{"formula": "Cu₇Os₂PuRu₇Zn₁₄", "sg": "R3m", "xc": "ML-r2SCAN meta-GGA", "incompressibility [GPa]": 169}
{"formula": "Li₂MgO₆PaRb₃", "sg": "Cm", "xc": "ML-r2SCAN meta-GGA", "incompressibility [GPa]": 62}